Within ML-r2SCAN meta-GGA, the Hf2Au/Si(001) interface is found to have an interfacial energy γ of 0.41 J/m2.
K on GaN(10-10) was studied in ML-r2SCAN meta-GGA, where its interfacial energy γ equals 1.45 J/m2.